# Surrogate-model predictions

According to an ML model of the study of adsorption in HSE06 (starting from r2SCAN+rVV10's structures), the (11-20) surface of rhombohedral Sn2Co3Al3 (R3m, no. 160) has a hydrogen adsorption energy calculated with the HSE06 hybrid functional of -0.60 eV.

At the ML model of the study of adsorption in HSE06+D4 (starting from r2SCAN's structures) level, the (010) surface of orthorhombic SnIn2ZnN4 (Pna2_1, no. 33) shows an adsorption energy of chlorine from HSE06 with the D4 dispersion correction of -0.59 eV.

At the ML-RPBE level, the (1-32) surface of triclinic sodium tetraselenide (P1, no. 1) shows an adsorption energy of OOH calculated with the RPBE functional of 3.97 eV.

According to ML-RPBE, the (01-18) surface of rhombohedral TiYN2 (R-3m, no. 166) has a ΔE_N (RPBE) of 0.73 eV.

At the ML-r2SCAN level, the (111) surface of tetragonal Pt2Sr (I4/mmm, no. 139) shows a r2SCAN Ead(OH) of -1.14 eV.

According to ML-RPBE, the (100) surface of monoclinic TmMg12Ag10Ge3Au4 (C2, no. 5) has a ΔE_H (RPBE) of -0.01 eV.

According to an ML model of the study of adsorption in HSE06+D4 (starting from r2SCAN's structures), the (111) surface of ZrPd3 (Pm-3m) has an adsorption energy of fluorine from HSE06 with the D4 dispersion correction of -1.65 eV.

According to an ML model of the study of adsorption in HSE06+D4 (starting from r2SCAN+rVV10's structures), the (0001) surface of rhombohedral Bi2TlS4 (R-3m, no. 166) has an adsorption energy of oxygen from HSE06 with the D4 dispersion correction of 2.24 eV.

According to ML-RPBE, the (0001) surface of rhombohedral BiPbTe3 (R-3, no. 148) has an adsorption energy of NH2 calculated with the RPBE functional of 1.01 eV.

According to an ML model of the study of adsorption in HSE06 (starting from r2SCAN's structures), the (103) surface of In3U2N6 (I4/mmm) has a chlorine adsorption energy calculated with the HSE06 hybrid functional of -1.51 eV.

According to an ML model of the study of adsorption in HSE06 (starting from r2SCAN's structures), the (101) surface of tetragonal InPd14Mn (P4/mmm, no. 123) has an OH adsorption energy (HSE06) of 0.28 eV.

According to an ML model of the study of adsorption in HSE06 (starting from r2SCAN's structures), the (100) surface of orthorhombic PtZnGe (Pnma, no. 62) has a hydrogen adsorption energy calculated with the HSE06 hybrid functional of 0.00 eV.

According to an ML model of the study of adsorption in HSE06 (starting from r2SCAN's structures), the (110) surface of Y6CSe2 (P21/c) has an OH adsorption energy (HSE06) of -2.77 eV.

According to ML-r2SCAN, the (111) surface of cubic Ta21Mo2C6 (Fm-3m, no. 225) has a r²SCAN adsorption energy of H of -1.30 eV.

According to an ML model of the study of adsorption in HSE06 (starting from r2SCAN's structures), the (102) surface of tetragonal PbAu5Si (P4/mmm, no. 123) has a hydrogen adsorption energy calculated with the HSE06 hybrid functional of -0.12 eV.

According to ML-RPBE, the (100) surface of orthorhombic AlGaSi2As2 (Pmn2_1, no. 31) has a ΔE_N (RPBE) of 0.28 eV.

According to an ML model of the study of adsorption in HSE06 (starting from r2SCAN's structures), the (11-20) surface of rhombohedral GaSr2K3 (R-3m, no. 166) has a fluorine adsorption energy calculated with the HSE06 hybrid functional of -2.66 eV.

At the ML-RPBE level, the (100) surface of ZrSe2 (Fd-3m) shows a ΔE_H (RPBE) of 0.34 eV.

At the ML model of the study of adsorption in HSE06 (starting from r2SCAN's structures) level, the (001) surface of tetragonal ZnCo2Ti8C8 (I4/mmm, no. 139) shows a hydrogen adsorption energy calculated with the HSE06 hybrid functional of -0.54 eV.

According to ML-r2SCAN, the (103) surface of orthorhombic Sn8AuCa4 (Pmm2, no. 25) has a r²SCAN adsorption energy of F of -2.06 eV.

According to an ML model of the study of adsorption in HSE06+D4 (starting from r2SCAN's structures), the (110) surface of cubic Pt2Hf (Fd-3m, no. 227) has an adsorption energy of oxygen from HSE06 with the D4 dispersion correction of -2.16 eV.

According to ML-r2SCAN, the (100) surface of ThAu2InAl (P4/nmm) has a r²SCAN adsorption energy of H of -0.62 eV.

At the ML-r2SCAN level, the (11-20) surface of hexagonal GaHgDy (P6_3mc, no. 186) shows a r2SCAN Ead(NH3) of -1.21 eV.

At the ML-RPBE level, the (321) surface of cubic InZr (Pm-3m, no. 221) shows an adsorption energy of COOH calculated with the RPBE functional of -1.57 eV.

At the ML model of the study of adsorption in HSE06 (starting from r2SCAN's structures) level, the (101) surface of Bi2NiS5 (P1) shows a carbon adsorption energy calculated with the HSE06 hybrid functional of 4.00 eV.

According to an ML model of the study of adsorption in HSE06 (starting from r2SCAN's structures), the (110) surface of orthorhombic BiPd7 (Cmmm, no. 65) has a nitrogen adsorption energy calculated with the HSE06 hybrid functional of 0.86 eV.

At the ML-r2SCAN level, the (100) surface of monoclinic InNb3La6Si7 (P2_1/c, no. 14) shows a r²SCAN adsorption energy of H of -0.62 eV.

At the ML-RPBE level, the (010) surface of In5LaPd6 (Cmmm) shows a ΔE_C (RPBE) of 3.90 eV.

According to ML-r2SCAN, the (010) surface of orthorhombic Zr3CN2 (Immm, no. 71) has a r2SCAN Ead(CO) of -0.93 eV.

At the ML-RPBE level, the (110) surface of tetragonal Bi5Te10Se8S16 (I-42m, no. 121) shows a ΔE_H (RPBE) of -0.09 eV.

At the ML model of the study of adsorption in HSE06+D4 (starting from r2SCAN's structures) level, the (101) surface of monoclinic V2Tl2MgO7 (P2_1, no. 4) shows an adsorption energy of hydrogen from HSE06 with the D4 dispersion correction of -0.12 eV.

According to ML-RPBE, the (0001) surface of trigonal RuAg2Ti2 (P-3m1, no. 164) has an adsorption energy of OH calculated with the RPBE functional of 0.55 eV.